A fitted model's guesses for real and hypothetical materials:

bilayer MgGa2Se4 by ML-r2SCAN+rVV10 (remark: this method failed a lab check) -> work of adhesion (W<sub>ad</sub>) 0.246 J m-2
Lu bilayer by ML-r2SCAN+rVV10 (remark: this method failed a lab check) -> work of adhesion (W<sub>ad</sub>) 0.368 J m-2
2L-KF(H<sub>2</sub>O)<sub>2</sub> by ML-r2SCAN+rVV10 (remark: this method failed a lab check) -> work of adhesion (W<sub>ad</sub>) 0.563 J m-2
2L-Zr<sub>5</sub>P<sub>2</sub>Te<sub>4</sub> by ML-r2SCAN+rVV10 (remark: this method failed a lab check) -> work of adhesion (W<sub>ad</sub>) 0.381 J m-2
2L-Ni<sub>2</sub>BiTe<sub>2</sub> by ML-r2SCAN+rVV10 (remark: this method failed a lab check) -> work of adhesion (W<sub>ad</sub>) 0.443 J m-2
bilayer ZrTeS by ML-r2SCAN+rVV10 (remark: this method failed a lab check) -> work of adhesion (W<sub>ad</sub>) 0.283 J m-2
2L-VTe<sub>2</sub>Br<sub>2</sub> by ML-r2SCAN+rVV10 (remark: this method failed a lab check) -> work of adhesion (W<sub>ad</sub>) 0.240 J m-2
2L-OsCoTe<sub>4</sub> by ML-r2SCAN+rVV10 (remark: this method failed a lab check) -> work of adhesion (W<sub>ad</sub>) 0.679 J m-2
2L-Sb<sub>2</sub>Se<sub>3</sub> by ML-r2SCAN+rVV10 (remark: this method failed a lab check) -> work of adhesion (W<sub>ad</sub>) 0.302 J m-2
2L-YS<sub>2</sub>O<sub>5</sub>(OH) by ML-r2SCAN+rVV10 (remark: this method failed a lab check) -> work of adhesion (W<sub>ad</sub>) 0.338 J m-2
2L-VTe<sub>2</sub> by ML-r2SCAN+rVV10 (remark: this method failed a lab check) -> work of adhesion (W<sub>ad</sub>) 0.361 J m-2
bilayer Sc3Te4 by ML-r2SCAN+rVV10 (remark: this method failed a lab check) -> work of adhesion (W<sub>ad</sub>) 0.311 J m-2
2L-WAg<sub>2</sub>S<sub>4</sub> by ML-r2SCAN+rVV10 (remark: this method failed a lab check) -> work of adhesion (W<sub>ad</sub>) 0.235 J m-2
2L-WSe<sub>2</sub> by ML-r2SCAN+rVV10 (remark: this method failed a lab check) -> work of adhesion (W<sub>ad</sub>) 0.350 J m-2
2L-CrGeTe<sub>3</sub> by ML-r2SCAN+rVV10 (remark: this method failed a lab check) -> work of adhesion (W<sub>ad</sub>) 0.286 J m-2
2L-NiCl<sub>2</sub>O<sub>8</sub> by ML-r2SCAN+rVV10 (remark: this method failed a lab check) -> work of adhesion (W<sub>ad</sub>) 0.186 J m-2